Machine-learning estimates, not calculations

| Crystal | System | Method | Remark | Trap level E_t − E_v (+1/0) [eV] |
|---|---|---|---|---|
| beta-silicon nitride | carbon–chromium complex (C(i)–Cr(i)) | surrogate HSE06 hybrid DFT | shallow levels aren't counted | 2.63 |